Machine-learning estimates for possibly hypothetical materials (not calculations):

| Compound | Theory | Remark | Valence offset (film less substrate) [eV] |
|---|---|---|---|
| P63/m PrBr3(10-10) on P21/m HfS3(001) | ML-r²SCAN+rVV10 with HSE06 band edges | 4f levels left out | -1.10 |